# ML estimates for known or invented materials (not first-principles results)

[ML-r²SCAN with hybrid band edges] amorphous Sc0.6Ga0.4O1.5 on monolayer MoS2 (remark: a learned potential made the glass; this method failed a lab check): conduction-band offset ΔE_c (insulator relative to the semiconductor) = 2.00 eV
[ML-r²SCAN+U] KCr(SO4)2 (P-1) (remark: without LO-TO splitting): highest-frequency Γ mode without LO–TO splitting = 1282 cm^-1